Estimates, from a fitted model

Columns: ML-estimated lattice parameter c [Angstrom]; ML-estimated bulk modulus K [GPa]; ML-estimated atomic volume Ω [Å³]
Ba3Pr2S5Cl2 (I4/mmm) | 23.39 47.6 28.6
EuMnF5 (I4) | 6.45 65 13.86
DySe2 (P4/nmm) | 8.52 81 22.5
NaFe3S3 (P6_3/m) | 5.37 40.5 17.56
BaMnCo2Nb2O9 (P-3m1) | 9.61 133 12.28
ZrCd (P4/nmm) | 7.85 88 21.6
CsAs2O6 (P-31m) | 8.27 56 15.82
LiPC2 (I-42d) | 7.77 21.6 16.18
GdBa2Cu3Pb2O8 (P4/mmm) | 14.62 88 15.14
PrGe2Pd2C (I4/mmm) | 8.91 126 16.61
Gd3Al2C6 (P63/m) | 8.61 117 14.03
Ca10As6SO24 (P-3) | 7.28 74 14.10
KPrO4 (P4/nbm) | 8.58 46.9 15.90
BaFCl0.59Br0.41 (P4/nmm) | 8.18 44.8 23.9
NdAgSi (I4_1md) | 6.65 89 21.5
EuCu2In2 (I4/mmm) | 9.70 59 21.6
Sr2GdNbO6 (I4/m) | 8.95 140 14.23
RbTa(TiO3)3 (P-6c2) | 9.72 97 14.54
ZrCd2Si2 (P4/mmm) | 7.06 95 18.83
AgBS2 (R-3m) | 11.60 33.9 18.87
Y2MgH8 (P-3m1) | 6.66 65 9.68
Ho11.47RuAl1.53 (P6_3/mmc) | 10.05 52 27.6
Ba(AuTe)2 (I41/amd) | 14.66 34.9 30.9
Bi0.4Ga0.6 (P6_3/mmc) | 12.31 48.1 25.4